Machine-learning estimates for known or invented materials (not calculations).

| Compound | Space group | Functional | Excess of the least direct gap over the band gap by DD-r2SCANH [eV] |
|---|---|---|---|
| AgCdBeInTe₄ | Pm | ML-DD-r²SCANH with spin-orbit coupling | 0.003 |
| KLiF₂ | P6₃/mmc | ML-DD-r²SCANH | 0.000 |
| Be₂GaSbN₄ | Pc | ML-DD-r²SCANH with spin-orbit coupling | 0.001 |
| LuPO₄ | C2/c | ML-DD-r²SCANH with spin-orbit coupling | 0.077 |
| Ba₃SiSSe₄ | I4/mcm | ML-DD-r²SCANH with spin-orbit coupling | 0.011 |
| Os₂ScAl₃ | C2 | ML-DD-r²SCANH with spin-orbit coupling | 0.177 |
| Mg2HgZn2S5 | Cmc21 | ML-DD-r²SCANH with spin-orbit coupling | 0.000 |
| AgCd₂AlS₄ | Cm | ML-DD-r²SCANH with spin-orbit coupling | 0.012 |
| Be₂ZnCdS₄ | P2₁/m | ML-DD-r²SCANH with spin-orbit coupling | 0.010 |
| Li₂MnSnS₄ | Pc | ML-DD-r²SCANH with spin-orbit coupling | 0.017 |
| Rb₂Si₃O₇ | P-42₁m | ML-DD-r²SCANH with spin-orbit coupling | 0.022 |
| Rb5Ga3Se7 | C2/m | ML-DD-r²SCANH with spin-orbit coupling | 0.004 |
| CsC₄O₂N₂H₃S | C2/m | ML-DD-r²SCANH | 0.046 |
| InAsS₄ | I-4 | ML-DD-r²SCANH with spin-orbit coupling | 0.202 |
| RbH | Fm-3m | ML-DD-r²SCANH with spin-orbit coupling | 0.002 |
| H4P2O7 | P-1 | ML-DD-r²SCANH with spin-orbit coupling | 0.056 |
| SO₃ | Cc | ML-DD-r²SCANH with spin-orbit coupling | 0.104 |
| B₂Hf₂O₇ | Fd-3m | ML-DD-r²SCANH with spin-orbit coupling | 0.024 |
| Be2OS | I-42d | ML-DD-r²SCANH with spin-orbit coupling | 0.018 |
| Li₆BaMg₄Si₂Te₂Se₂ | R-3m | ML-DD-r²SCANH with spin-orbit coupling | 0.788 |
| Na₂Se₃ | Pnma | ML-DD-r²SCANH | 0.067 |
| Mg₂ZnCdS₄ | I-42m | ML-DD-r²SCANH with spin-orbit coupling | 0.000 |
| K2TeSe2 | P21 | ML-DD-r²SCANH | 0.049 |
| MgIn3GeP5 | P21 | ML-DD-r²SCANH with spin-orbit coupling | 0.003 |